Output of a DFT surrogate for real and hypothetical materials (not first-principles results):

We ran ML-r2SCAN+rVV10 on a two-layer PdAsS slab (remark: this method failed a lab check) and found that its work of separation is 0.458 J m⁻².